README: all listed values are machine-learned estimates of what the stated method would give and should not be cited as calculations or measurements. Some random noise has been added.

Within estimated r2SCAN+rVV10, the work of separation for the CuAu(101)/Ni2Si(210) (Co2Si structure) stack with a sheet density of 7.3e14 Cl atoms per cm² between the layers (remark: this method has passed no lab check, and failed one on pairs that react) comes to 0.75 J/m2.
Estimated work of adhesion (energy per area to part the interface into relaxed surfaces, leaving the impurity where the energy is lower) for W(110)/NbO(110) (niobium monoxide structure) with 1.2e15 atoms/cm² of Cl between film and substrate (remark: not checked against measurements) (estimated r2SCAN): about 1.53 J/m2.
The table lists the estimated r2SCAN+rVV10 relaxed work of separation for the Sb(0001)/bixbyite-type Sc2O3(110) junction incorporating Al at an areal density of 5.9 nm^-2 (remark: this method failed a lab check: a work of adhesion's change between two substrates) as 1.2 J/m².
The estimated r2SCAN result for the work of separation (relaxed, with the impurity staying on whichever surface gives the lower energy) of Na(110)/rhombohedral perovskite-type LaAlO3(11-20) with 7.4e14 atoms/cm² of S between film and substrate (remark: not checked against measurements) is about 0.2 J/m².
Density functional theory with estimated r2SCAN+rVV10 puts the relaxed adhesion energy (work per area to split the interface, minimized over which surface keeps the impurity) for Bi(0001)/CoSi2(111) (fluorite structure) with 13.9 Al atoms per square nanometre between film and substrate (remark: this method has passed no lab check, and failed one on pairs that react) at 1.2 J/m2.
Our estimated r2SCAN estimate of the film-substrate work of separation (including relaxation, with the impurity remaining on the surface where it is more stable) for a film of Cr(110) on HfO2(111) (baddeleyite structure) with 8.2 atoms/nm² of Mg at the interface (remark: not checked against measurements) is about 1.3 J/m².
Checked the estimated r2SCAN+rVV10 relaxed adhesion energy (work per area to split the interface, minimized over which surface keeps the impurity) for the NiAl(110)/WSi2(001) (molybdenum disilicide structure) stack with Cr at 1/4 monolayer coverage between the layers (remark: this method has passed no lab check, and failed one on pairs that react) and got 3.4 J/m².
With estimated r2SCAN, the interfacial work of separation for the Mg(0001)/Ti-ended 211 MAX-type Ti2AlN(0001) interface with 9.1 atoms/nm² of N (remark: not checked against measurements) is about 3.03 J/m².
